Estimated by a model fitted to DFT

According to ML-predicted HSE, a complex of magnesium substituting for aluminum and selenium substituting for oxygen in theta-Al2O3 (C2/m) has a binding energy (positive if they attract) (Fermi level at mid-gap) of 0.09 eV.
At the ML-HSE level, a complex of manganese substituting for hafnium and tungsten substituting for hafnium in monoclinic HfO2 shows a binding energy (positive if they attract) (Mn_Hf(-3) + W_Hf(-1) → Mn_Hf–W_Hf(-4)) of -0.45 eV.
At the ML-estimated HSE level, a complex of hafnium substituting for gallium and iodine substituting for nitrogen in gallium nitride (GaN) shows a binding energy (positive if they attract) (Hf_Ga(+1) + I_N(0) → Hf_Ga–I_N(+1)) of 0.21 eV.
According to ML-estimated HSE, a complex of calcium substituting for silicon and sulfur substituting for carbon in 4H-SiC (P63mc) has a binding energy (positive if they attract) (Ca_Si(0) + S_C(+2) → Ca_Si–S_C(+2)) of 1.1 eV.
At the ML-predicted HSE level, a complex of tin substituting for aluminum and an iron interstitial defect in aluminum nitride (AlN) shows a binding energy (positive if they attract) (Fermi level at the valence band's top) of -1.57 eV.
According to ML-HSE, a complex of zinc on a lattice site and a nitrogen interstitial defect in Si has a binding energy (positive if they attract) (Zn_Si(0) + N_i(+1) → Zn_Si–N_i(+1)) of 1.51 eV.
At the ML-predicted HSE level, a complex of niobium substituting for gallium and titanium substituting for indium in indium gallium zinc oxide (InGaZnO4) (P2/m) (alloy with ordered site occupancy) shows a binding energy (positive if they attract) (Nb_Ga(+2) + Ti_In(+1) → Nb_Ga–Ti_In(+3)) of -0.39 eV.
According to surrogate HSE, Mg on Zr's site next to Zn on Zr's site in monoclinic ZrO2 (P21/c) has a binding energy (positive if they attract) (Mg_Zr(0) + Zn_Zr(-2) → Mg_Zr–Zn_Zr(-2)) of 0.9 eV.